Approximate values from a learned model for possibly hypothetical materials.

Within ML-DFT-r2SCAN, Ba3Ge2 (space group No. 127) is found to have a bulk modulus of 25.9 GPa.
Within ML-DFT-HSE06, a (210)-oriented surface of BaO (barium oxide) (space group No. 225) (from the bulk band edges) is found to have an ionization energy of 3.69 eV.
Within ML-DFT-HSE06, Ti12Al3GaN20 (space group P-42c) is found to have an estimated band gap of 0.51 eV.
La3Ge2O7F3 (space group P21) was studied in ML-DFT-HSE06, where its electronic permittivity equals 3.18.
Within ML-G0W0 with spin-orbit coupling, Rb2Na4Ba6Ca3Te12 (space group C2/c) is found to have an estimated band gap of 3.16 eV.
SrV2O4 (space group No. 59) was studied in ML-r2SCAN+U, where its mean electron mass equals 7.3 m_e.
A neutral S-site vacancy (V(S)) in NdCd6Ge3S14 (space group No. 82) (at the S-rich extreme) was studied in ML-r2SCAN+rVV10, where its defect formation energy equals 0.19 eV.
Within ML-r2SCAN+D3, a-Sb0.52S0.48 (remark: a learned potential made the glass) is found to have a formation energy of -0.13 eV/atom.
Within ML-r2SCAN, quasi-harmonic to first order, BaMg2O3 (space group No. 36) is found to have a mean linear thermal expansion at 300 K by r2SCAN of 8.7 10⁻⁶/K.
Within ML-r2SCAN+U and HSE06, AlCr4O12 (space group No. 41) is found to have a static permittivity of 6.35.
Mg2Ti3O8 (space group No. 12) was studied in ML-r2SCANh (remark: without LO-TO splitting), where its top optical phonon equals 725 cm-1.
Interstitial Co diffusion in Co2VIn (space group No. 123) (path: the easiest) was studied in ML-r2SCAN on a learned potential's paths, where its migration barrier equals 0.42 eV.
Ni(111) on TiSi2(010) (C49 structure) was studied in ML-r2SCAN+rVV10 (remark: this method failed a lab check), where its work of separation equals 4.13 J/m².
Within ML-r2SCAN+rVV10, a-Sc0.87B0.13O1.5 (remark: a learned potential made the glass) is found to have a density of 3.65 g/cm³.
A (100)-oriented surface of Ta2Ti3Ge4 (space group No. 62) was studied in ML-DFT-r2SCAN, where its surface energy equals 2.00 J/m2.
Nb(110) on LaInO3(001) (orthorhombic perovskite structure) was studied in ML-r2SCAN+rVV10 (remark: this method failed a lab check), where its work of separation equals 3.12 J/m².
Within ML-r2SCAN+U, with HSE06's ε∞, Ca2CoTiO6 (space group No. 14) is found to have a static permittivity of 42.3.
Sb and Mg on each other's sites in Mg2SbN3 (space group Cmc21) (charge: 0) was studied in ML-DFT-r2SCAN, where its energy to exchange two nearby atoms equals 3.11 eV.
A (0001)-oriented surface of Sr6Fe2O9 (space group No. 148) was studied in ML-DFT-r2SCAN, where its ionization energy equals 3.36 eV.
La3MgIr4 (space group No. 8) was studied in ML-DFT-r2SCAN, where its shear modulus equals 28.4 GPa.
Within ML-r2SCAN+rVV10, Cs2Ba3ThTi3Ag8Se16 (space group No. 14) is found to have a hole mass of 1.16 m_e.
Within an ML model of a learned potential, amorphous lanthanum silicon oxynitride (Si/(La+Si) = 0.32, N/(N+O) = 0.08) is found to have a density of 5.33 g/cm³.
CuCa14ZnO16 (space group No. 65) was studied in ML-r2SCAN+U, where its estimated band gap equals 1.57 eV.
a film of V2AlC(0001) on TlAlF4(001) was studied in ML-r2SCAN+rVV10 with HSE06 band edges (remark: this method failed a lab check), where its electron barrier equals 2.20 eV.
I41/amd YSi2(101) on Fm-3m CaSe(100) was studied in ML-r2SCAN+rVV10 with HSE06 band edges (remark: this method failed a lab check), where its electron barrier equals 0.91 eV.
BeS (beryllium sulfide) (space group No. 136) was studied in ML-DFT-r2SCAN, where its electronic permittivity by r2SCAN equals 4.70.
In0.125Al0.8125Ga0.0625Sb/In0.125Ga0.875Sb on InP(110) was studied in ML-HSE06 + SOC (remark: this method failed a lab check), where its electron barrier from the first layer into the second equals -0.05 eV.
Ba2InO4 (space group No. 139) was studied in ML-DFT-PBEsol, where its phonon-limited resistivity at 300 K equals 86 μΩ cm.
W(110) on Al-terminated AlB2(10−14) (aluminium diboride structure) was studied in ML-r2SCAN+rVV10 (remark: this method failed a lab check), where its work of separation equals 4.02 J/m².
R-3m NaRhO2(0001) on Pmc21 AlInN2(100) [wurtzite (11-20)] was studied in ML-r2SCAN+rVV10 with HSE06 band edges, where its valence offset (film less substrate) equals 0.49 eV.
Within ML-r2SCAN+rVV10 with HSE06 band edges, a film of MgAg(100) on ZnF2(100), fit 4 (remark: this method failed a lab check) is found to have an electron barrier of 0.54 eV.
La4RhTe2Se (space group No. 51) was studied in ML-r2SCAN+rVV10, where its plasma frequency equals 2.09 eV.